Machine-learning estimates, not calculations

- LaMg₃(110) on ThIr₅(101̄0): ML-predicted r2SCAN+rVV10 separation work 3.98 J/m^2
- CeO₂(111) on KHoS₂(0001): ML-predicted r2SCAN+rVV10 separation work 0.39 J/m^2
- Rh(111)/N-terminated ε-Fe2N-structured Ta₂N(0001) interface: ML-predicted r2SCAN+rVV10 (remark: this method has passed no lab check, and failed one on pairs that react) ideal work of separation (W_sep) 2.85 J/m^2
- CrB(111) on cubic C(111): ML-predicted r2SCAN+rVV10 (remark: this method failed a lab check: work of separation) separation work 4.82 J/m^2
- Pmc21 AlInN2(010) [wurtzite (10-10)] on P212121 BaSiO3(001): ML-predicted r2SCAN+rVV10 separation work 1.41 J/m^2
- Mo₃Al₂C(110) on V₃Si(110): ML-predicted r2SCAN+rVV10 separation work 5.44 J/m^2
- LaRh₂(111) on Cu₂O(111): ML-predicted r2SCAN+rVV10 (remark: this method failed a lab check: work of separation) separation work 2.29 J/m^2
- Pm-3m VTc(110) on P63/mmc Ta2GaC(0001): ML-predicted r2SCAN+rVV10 separation work 5.86 J/m^2
- C2/m Y2Si2O7(010) on I4/mmm CaO2(001): ML-predicted r2SCAN+rVV10 separation work 0.91 J/m^2
- Pm-3m BaMoO3(100) on P-3m1 SrZn2P2(10-11): ML-predicted r2SCAN+rVV10 (remark: this method failed a lab check: work of separation) separation work 1.5 J/m^2
- LaCu₂(0001) on Ti₂O(0001): ML-predicted r2SCAN+rVV10 separation work 3.61 J/m^2
- ZrS₂(0001) on AlNbO₄(201̄): ML-predicted r2SCAN+rVV10 separation work 0.24 J/m^2
- Nb₆C₅(110) on Cs₂Se₃(110): ML-predicted r2SCAN+rVV10 (remark: this method failed a lab check: work of separation) separation work 2.34 J/m^2
- CaH₂(011) on TmOI(001): ML-predicted r2SCAN+rVV10 separation work 0.22 J/m^2
- CeO₂(110) on PbTe(100): ML-predicted r2SCAN+rVV10 separation work 0.6 J/m^2
- Gd₂BiO₂(101) on YbHg(111): ML-predicted r2SCAN+rVV10 separation work 1.34 J/m^2
- F-43m ScNiBi(110) on F-43m GaP(110): ML-predicted r2SCAN+rVV10 separation work 1.42 J/m^2
- Y₄C₅(010) on Li₂AgSb(110): ML-predicted r2SCAN+rVV10 (remark: this method failed a lab check: work of separation) separation work 1.55 J/m^2
- Li(111) on HfS₂(0001): ML-predicted r2SCAN+rVV10 (remark: this method failed a lab check: work of separation) separation work 1.39 J/m^2
- Mo₂GaC(0001) on NbAs(101): ML-predicted r2SCAN+rVV10 separation work 4.2 J/m^2
- WC(112̄0) on TiH₂(112): ML-predicted r2SCAN+rVV10 separation work 3.3 J/m^2
- Pnma HfSi(110) on P-43m Cu3TaS4(100): ML-predicted r2SCAN+rVV10 (remark: this method failed a lab check: work of separation) separation work 1.37 J/m^2
- ZrMo₂(110) on CuBSe₂(101): ML-predicted r2SCAN+rVV10 (remark: this method failed a lab check: work of separation) separation work 2.97 J/m^2
- Ta(100) on Hf₅Ge₃(101̄0): ML-predicted r2SCAN+rVV10 separation work 4.31 J/m^2
- Sr(111)/rutile-structured MgF₂(101) interface: ML-predicted r2SCAN+rVV10 (remark: this method failed a lab check: a work of adhesion's change between two substrates) ideal work of separation (W_sep) 0.52 J/m^2
- SrO(100) on Cu₂HgSiS₄(010): ML-predicted r2SCAN+rVV10 separation work 0.42 J/m^2
- W₅Si₃(110) on Mo₃Si(110): ML-predicted r2SCAN+rVV10 separation work 5.23 J/m^2
- C2/m MgV2O6(10-1) on C2/m In2Ge2O7(010): ML-predicted r2SCAN+rVV10 separation work 0.8 J/m^2
- CuAl₂(110) on LaSeF(0001): ML-predicted r2SCAN+rVV10 (remark: this method failed a lab check: work of separation) separation work 1.12 J/m^2
- ThN(111) on AlAs(110): ML-predicted r2SCAN+rVV10 (remark: this method failed a lab check: work of separation) separation work 2.06 J/m^2
- Ce(001)/TiO₂(110) (brookite type) interface: ML-predicted r2SCAN+rVV10 (remark: this method failed a lab check: a work of adhesion's change between two substrates) ideal work of separation (W_sep) 2.54 J/m^2
- Cu₂CdSnTe₄(103) on ZrS₂(0001): ML-predicted r2SCAN+rVV10 separation work 0.24 J/m^2